Surrogate-model predictions

| compound | method | remark | work of separation W_sep [J/m²] |
|---|---|---|---|
| cubic PbTiO₃(100)/cubic MnSe(100) interface | ML-r²SCAN+rVV10 | - | 1.29 |
| orthorhombic SrZrO₃(010)/tetragonal Cu₂S(101) interface | ML-r²SCAN+rVV10 | - | 0.91 |
| bcc Mo(110)/trigonal MgAl₂C₂(101̄1) interface | ML-r²SCAN+rVV10 | this method failed a lab check: work of separation | 2.25 |
| Pm-3m TmIn3(100) on C2/m Sc2Si2O7(110) | ML-r²SCAN+rVV10 | this method failed a lab check: work of separation | 1.06 |
| tetragonal YSi₂(103)/L12 NbRh₃(110) interface | ML-r²SCAN+rVV10 | - | 4.48 |
| orthorhombic K₂PtS₂(001)/InSe(0001) (P6̄m2) interface | ML-r²SCAN+rVV10 | - | 0.31 |
| tetragonal ZrAl₃(001)/CsCl-type TbZn(100) interface | ML-r²SCAN+rVV10 | - | 2.66 |
| R-3m Sb(0001) on P6222 TaGe2(0001) | ML-r²SCAN+rVV10 | - | 1.15 |